ML-DFT-r2SCAN predicts that ZnGe₂F₆ (space group P2₁/c) has a high-frequency dielectric constant of 2.46. ML-r2SCANh predicts that lithium niobium oxide (Li₅NbO₅) (space group C2/m) (remark: without LO-TO splitting) has a maximum zone-center phonon frequency (no LO-TO splitting) of 796 cm-1. ML-r2SCAN with HSE06 band edges gives S on the Sc site (S(Sc)) in Sc₄SiS₈ (space group Cmc2₁) (remark: further charges may be stable) an E(0/-) - E_VBM of 1.10 eV. an ML model of a dielectric-dependent hybrid + SOC predicts that a SrSn₀.₇₅Zr₀.₂₅O₃/LaSc₀.₇₅Al₀.₂₅O₃ heterostructure (substrate: KNbO₃(001)) (remark: this method failed a lab check) has a conduction-band offset (second layer minus the first layer) of 1.43 eV. ML-r2SCAN+U, without spin-orbit coupling, over all directions predicts that Cu2NiTeO6 (space group I212121) has a m_e* of 6.8 m₀. ML-r2SCAN and r2SCAN+rVV10 gives barium thorium sulfide (BaThS₄) (space group P2₁) a static dielectric constant κ of 14.1. ML-r2SCAN+rVV10 predicts that TlGa2I3 (space group P21/m) has a hole eff. mass of 0.55 m₀. ML-DFT-r2SCAN gives the Sr₁₄P₁₁Pt₁₀ (120) surface (space group Cmmm) a surface formation energy of 0.83 J/m². ML-DFT-r2SCAN gives NbFe₃Ga₂ intermetallic (space group C2/m) a shear modulus G of 60 GPa. ML-DFT-r2SCAN gives Li₂ClF (space group P4/nmm) a m_e* of 0.57 m₀. ML-DFT-r2SCAN predicts that the Ca₃SbMo₂RhAu₂ (0001) surface (space group P3̄m1) has a work function Φ of 2.79 eV. ML-r2SCAN+U and HSE06 gives strontium magnesium tungsten oxide (Sr₂MgWO₆) (space group Cmmm) a high-frequency dielectric constant of 3.92. ML-r2SCAN+rVV10 with HSE06 band edges gives InGaN₂(100) [wurtzite (11-20)] deposited on tetragonal GeO₂(101) a valence-band offset (film minus the substrate) of 1.41 eV. ML-HSE06 + SOC gives AlSb/Al0.0625Ga0.9375Sb on InP(001) (remark: this method failed a lab check) a valence-band offset (first layer minus the second layer) of -0.43 eV. ML-r2SCAN+rVV10 predicts that a Bi(011̄2) contact to ZrNCl monolayer has an unrelaxed work of separation W_sep of 0.25 J/m². ML-r2SCAN+rVV10 predicts that potassium arsenide (K₃As) (space group P6₃/mmc) has an incompressibility of 15.3 GPa.